According to ML-DFT (r2SCAN), the (100) surface of Mo2Cr3C2 (C2/c) has a work function of 4.38 eV.

At the ML-DFT (r2SCAN) level, the (100) facet of CeAu4Si2 (cerium gold silicide) (Cmmm) shows a work function of 4.40 eV.

At the ML-DFT (r2SCAN) level, the (100) surface of TiW2 (Fd-3m) shows a work function of 4.02 eV.

At the ML-DFT (r2SCAN) level, the (102) surface of LaZrSb (P4/nmm) shows a work function of 3.29 eV.

At the ML-DFT (r2SCAN) level, the (102) facet of Y-Os-Ru compound Y3Os2Ru (P4/mmm) shows a work function of 3.44 eV.

According to ML-DFT (r2SCAN), the (0001) surface of SnTaS2 (P-6m2) has a work function of 4.10 eV.

According to ML-DFT (r2SCAN), the (0001) facet of Ti3VGe2C2 (P3m1) has a work function of 4.89 eV.

According to ML-DFT (r2SCAN), the (113) facet of Rh-Au-Bi compound RhAuBi4 (P4/mmm) has a work function of 4.15 eV.

At the ML-DFT (r2SCAN) level, the (101) surface of HfMg2Si2 (P4/mbm) shows a work function of 3.89 eV.

According to ML-r2SCAN+rVV10, the (001) facet of Th3IrTe2 (thorium iridium telluride) (C2/m) has a work function of 4.42 eV.

According to ML-r2SCAN+rVV10, the (001) facet of Ba8Cu2H (barium copper hydride) (C2/m) has a work function of 2.50 eV.

At the ML-DFT (r2SCAN) level, the (110) facet of Ce3AlC (cerium aluminum carbide) (Pm-3m) shows a work function of 2.32 eV.